# Output of a DFT surrogate for known or invented materials

We ran ML-r2SCAN on BaTaTi$_{6}$SiPt$_{6}$ (P6/mmm) and found that its plasma frequency is 2.79 eV.

We ran ML-r2SCAN with HSE06 band edges on a vanadium atom occupying a Co lattice site in Ba$_{2}$CoO$_{3}$ (C2/c) (remark: further charges may be stable) and found that its ε(+/0) − E$_{v}$ is 2.65 eV.

When a neutral O vacancy in Ga2Mo2O9 (P-1) (O-rich) is calculated with ML-r2SCAN, the defect formation enthalpy ΔH$_{f}$ is 3.99 eV.

When a Mo$_{3}$B$_{2}$(110) (P4/mbm) contact to CuBr(110) (F$\bar{4}$3m) is calculated with ML-r2SCAN+rVV10 with HSE06 band edges (remark: this method failed a lab check), the φ$_{Bn}$ is 1.03 eV.